Al1 B1 Ge1 V2 (P4̄m2) by ML-r2SCAN meta-GGA → resistivity ρ at 300 K 38.5 μΩ-cm
Cu5 Pt8 (I4̄3m) by ML-r2SCAN meta-GGA → resistivity ρ at 300 K 22.5 μΩ-cm
Ir1 Nd1 Sn1 (I4̄3m) by ML-r2SCAN meta-GGA → resistivity ρ at 300 K 158 μΩ-cm
Cu2 O4 V1 (I4₁/amd) by ML-r2SCAN meta-GGA → resistivity ρ at 300 K 104 μΩ-cm
Ag1 As4 Cu1 Ni2 (P4mm) by ML-r2SCAN meta-GGA → resistivity ρ at 300 K 25.5 μΩ-cm
As1 Mo1 Ni1 (P6̄2m) by ML-r2SCAN meta-GGA → resistivity ρ at 300 K 123 μΩ-cm
Mo1 N6 Zr3 (P4₂/nnm) by ML-r2SCAN meta-GGA → resistivity ρ at 300 K 66 μΩ-cm
Sc3Ru3BAs2 (P-62m) by ML-DFT (PBEsol) → resistivity ρ at 300 K 36.7 μΩ-cm